{"compound": "cubic ordered Cs₀.₇₅Na₀.₂₅H", "space_group": "Pm3̄m", "method": "ML-DFT (r2SCAN)", "E_coh [eV atom⁻¹]": 1.8}
{"compound": "orthorhombic Nb₂Ga₅", "space_group": "Pmm2", "method": "ML-DFT (r2SCAN)", "E_coh [eV atom⁻¹]": 4.2}
{"compound": "LaBiHfO6", "space_group": "P312", "method": "ML-DFT (r2SCAN)", "E_coh [eV atom⁻¹]": 5.9}
{"compound": "hexagonal DyAuTl", "space_group": "P6̄2m", "method": "ML-DFT (r2SCAN)", "E_coh [eV atom⁻¹]": 3.9}
{"compound": "hexagonal Mg₂RhGa₃", "space_group": "P6₃/mmc", "method": "ML-DFT (r2SCAN)", "E_coh [eV atom⁻¹]": 3.3}
{"compound": "monoclinic FrCs₃Cu₆Ge₂F₂₄", "space_group": "P2₁/c", "method": "ML-DFT (r2SCAN)", "E_coh [eV atom⁻¹]": 3.9}
{"compound": "orthorhombic LaNbSn₂", "space_group": "Pmma", "method": "ML-DFT (r2SCAN)", "E_coh [eV atom⁻¹]": 4.7}
{"compound": "monoclinic LaSc₈Si₂S₈", "space_group": "P2/m", "method": "ML-DFT (r2SCAN)", "E_coh [eV atom⁻¹]": 5.6}
{"compound": "CsInHfBr6", "space_group": "F-43m", "method": "ML-r2SCAN+rVV10", "E_coh [eV atom⁻¹]": 3.6}
{"compound": "tetragonal Ta₄Be₈In₃GaN₁₆", "space_group": "P4/m", "method": "ML-DFT (r2SCAN)", "E_coh [eV atom⁻¹]": 5.6}
{"compound": "tetragonal Ta₂Nb", "space_group": "P4/nmm", "method": "ML-DFT (r2SCAN)", "E_coh [eV atom⁻¹]": 7.5}
{"compound": "monoclinic Cs₄Ag₄Sn₂P₂Cl₅", "space_group": "Pm", "method": "ML-DFT (r2SCAN)", "E_coh [eV atom⁻¹]": 3.1}
{"compound": "orthorhombic AgAlTeSe", "space_group": "P222₁", "method": "ML-r2SCAN+rVV10", "E_coh [eV atom⁻¹]": 3.6}
{"compound": "trigonal Na₁₆AlB₁₅Se₃₂", "space_group": "P3̄m1", "method": "ML-DFT (r2SCAN)", "E_coh [eV atom⁻¹]": 3.8}
{"compound": "triclinic K₄BeAl₃Ti₃O₁₂(NbO₄)", "space_group": "P1", "method": "ML-DFT (r2SCAN)", "E_coh [eV atom⁻¹]": 6.0}
{"compound": "cubic TaCoPd₂", "space_group": "Fm3̄m", "method": "ML-DFT (r2SCAN)", "E_coh [eV atom⁻¹]": 5.4}
{"compound": "orthorhombic Th₂Se₅", "space_group": "Pbcn", "method": "ML-r2SCAN+rVV10", "E_coh [eV atom⁻¹]": 5.5}
{"compound": "hexagonal Sc₄GaC₂Bi", "space_group": "P6̄m2", "method": "ML-DFT (r2SCAN)", "E_coh [eV atom⁻¹]": 5.3}
{"compound": "monoclinic Al₂Ni₄Zn", "space_group": "C2/m", "method": "ML-DFT (r2SCAN)", "E_coh [eV atom⁻¹]": 4.3}
{"compound": "orthorhombic CsKRuF₆", "space_group": "Imm2", "method": "ML-DFT (r2SCAN)", "E_coh [eV atom⁻¹]": 4.0}
{"compound": "Ca5YGe4", "space_group": "P4/mmm", "method": "ML-DFT (r2SCAN)", "E_coh [eV atom⁻¹]": 3.6}
{"compound": "triclinic C₂₈H₃₆Te₂Mo₄Si₂", "space_group": "P1̄", "method": "ML-r2SCAN+rVV10", "E_coh [eV atom⁻¹]": 4.8}
{"compound": "orthorhombic Rh₆In₅Ca", "space_group": "Cmmm", "method": "ML-DFT (r2SCAN)", "E_coh [eV atom⁻¹]": 4.5}
{"compound": "Cu6RhSn2", "space_group": "P-62m", "method": "ML-DFT (r2SCAN)", "E_coh [eV atom⁻¹]": 3.9}
{"compound": "ZnCa2N2", "space_group": "Cmc21", "method": "ML-DFT (r2SCAN)", "E_coh [eV atom⁻¹]": 3.9}
{"compound": "orthorhombic CuTiO", "space_group": "P222₁", "method": "ML-DFT (r2SCAN)", "E_coh [eV atom⁻¹]": 5.5}
{"compound": "orthorhombic LiMgBr₃", "space_group": "Pnma", "method": "ML-r2SCAN+rVV10", "E_coh [eV atom⁻¹]": 3.3}
{"compound": "C13H13AsOSb", "space_group": "P-1", "method": "ML-r2SCAN+rVV10", "E_coh [eV atom⁻¹]": 4.8}
{"compound": "Y3Pt4Si4", "space_group": "Immm", "method": "ML-DFT (r2SCAN)", "E_coh [eV atom⁻¹]": 6.1}
{"compound": "MoRu2", "space_group": "Pnma", "method": "ML-DFT (r2SCAN)", "E_coh [eV atom⁻¹]": 6.1}
{"compound": "cubic In₄Sb₃N", "space_group": "P4̄3m", "method": "ML-DFT (r2SCAN)", "E_coh [eV atom⁻¹]": 2.8}
{"compound": "hexagonal NaRh₃Ge₄As", "space_group": "P6/mmm", "method": "ML-DFT (r2SCAN)", "E_coh [eV atom⁻¹]": 4.3}